Surrogate-model predictions

- HfZrO4 (Pc), Cu on Zr's site next to Y on Hf's site, an ordered alloy: ML-predicted HSE (remark: shallow levels aren't counted) double acceptor level (-1/-2) above Ev 1.39 eV
- sapphire (alumina), nearest-neighbor As_{Al}–Si_{Al} pair: estimated HSE E_bind (energy released on pairing) for n-type limit, EF = Ec 0.41 eV
- silicon, nearest-neighbor Zn_{Si}–N_{i} pair: estimated HSE E_bind (energy released on pairing) for Zn_{Si}′ + N_{i}^{•} → (Zn_{Si}–N_{i})^{×} 1.55 eV
- germanium, nearest-neighbor S_{Ge}–C_{i} pair: estimated HSE E_bind (energy released on pairing) for S_{Ge}^{•} + C_{i}^{×} → (S_{Ge}–C_{i})^{•} 1.7 eV